However they are worded, all statements below give machine-learned estimates of the named method's results, not calculations or measurements. Some random noise has been added.

For reference, the ML-predicted r2SCAN work of separation (relaxed, with the impurity staying on whichever surface gives the lower energy) for a layer of TiAl(101) on a substrate of orthorhombic perovskite-type CaZrO3(001) with 9.8 S atoms per square nanometre sandwiched between them (remark: not checked against measurements) is 0.7 J/m2.
For the interfacial work of separation for Pt(001) on corundum-type In2O3(0001) with N at 2.5 atoms per nm² where the two meet (remark: not checked against measurements), the ML-predicted r2SCAN value is 0.9 J/m2.
Modelling In(101) in contact with tetragonal zirconia-type ZrO2(001) across an interface containing an amount of S equivalent to 1.86 ML (remark: not checked against measurements) with ML-predicted r2SCAN, one finds that the work of adhesion (energy per area to part the interface into relaxed surfaces, leaving the impurity where the energy is lower) is 0.28 J/m².
In the ML-predicted r2SCAN+rVV10 description of the Ir(001)/lithium metasilicate-type Li2SiO3(100) boundary decorated with N at a coverage of 0.85 ML (remark: this method failed a lab check: a work of adhesion's change between two substrates), the work of separation (relaxed separated slabs minus the joined interface, per unit area, with the impurity on its preferred side) is about 0.28 J/m2.
Q: What is the ML-predicted r2SCAN relaxed separation work for an overlayer of AgMg(110) on wurtzite-type GaN(10-10) with S at a dose of 2.0e14 cm^-2 at the buried interface (remark: not checked against measurements)? A: about 1.11 J/m2.
When Zr-ended aluminium diboride-type ZrB2(0001) coated with Sr(001), with a sheet density of 1.2e15 Mg atoms per cm² at the boundary (remark: this method has passed no lab check, and failed one on pairs that react) is treated with ML-predicted r2SCAN+rVV10, the relaxed separation energy per unit area is 1.2 J/m².
For the relaxed interfacial work of separation of the Ga(010)/WSi-ended W5Si3(110) (W5Si3 structure) junction incorporating Cl at a dose of 1.3e15 cm^-2 (remark: not checked against measurements), ML-predicted r2SCAN yields 1.2 J/m².
Our ML-predicted r2SCAN+rVV10 estimate of the work of separation (relaxed separated slabs minus the joined interface, per unit area, with the impurity on its preferred side) for Tl(0001) on TaSi2(10-11) (C40 structure) with a sheet density of 1.3e15 Mg atoms per cm² between them (remark: this method has passed no lab check, and failed one on pairs that react) is 1.2 J/m2.
Turning to LaAlO3(11-20) (rhombohedral perovskite structure) coated with V(110), with 13.6 atoms/nm² of C at the boundary (remark: this method failed a lab check: a work of adhesion's change between two substrates), the ML-predicted r2SCAN+rVV10 relaxed separation energy per unit area amounts to 0.9 J/m².
The relaxed separation work (lower of the values for leaving the impurity on the film or on the substrate) obtained with ML-predicted r2SCAN+rVV10 for Ir(111) in contact with RuB2(110) (ruthenium diboride structure) across an interface containing 4.6e14 Zr atoms per square centimetre (remark: this method has passed no lab check, and failed one on pairs that react) is 3.7 J/m2.
ML-predicted r2SCAN+rVV10 predicts the work of separation after relaxation for Pt(111)/corundum-type Al2O3(0001) with 5.1e14 atoms/cm² of B between film and substrate (remark: this method failed a lab check: a work of adhesion's change between two substrates) to be about 2.7 J/m2.
When the K(110)-on-TaN-ended TaN(10-11) (tungsten carbide structure) interface carrying Mg at a dose of 3.2e14 cm^-2 (remark: this method has passed no lab check, and failed one on pairs that react) is treated with ML-predicted r2SCAN+rVV10, the relaxed work of separation is 1.08 J/m².
This section concerns the Ir(001)/LiTaO3(10-10) (lithium niobate structure) interface with 5.0 atoms/nm² of Ti (remark: this method failed a lab check: a work of adhesion's change between two substrates), whose film-substrate work of separation (including relaxation, with the impurity remaining on the surface where it is more stable) in ML-predicted r2SCAN+rVV10 is about 2.8 J/m².
